LaBi(100)/Si$_{2}$N$_{2}$O(110) stack | ML-r2SCAN+rVV10 (remark: this method failed a lab check) | work of separation 1.38 J m⁻²
cubic Sr$_{3}$FeO (space group #221) | ML-PBEsol | bulk modulus K 43.4 GPa
YSc9Zr2 (space group P4/mmm), (110) surface | ML-r2SCAN | surface energy γ 1.26 J m⁻²
Bi$_{2}$S$_{3}$(100)/hexagonal MoS$_{2}$(0001) interface | ML-r2SCAN+rVV10 with HSE06 band edges | valence band offset (Bi$_{2}$S$_{3}$ relative to MoS$_{2}$) -0.42 eV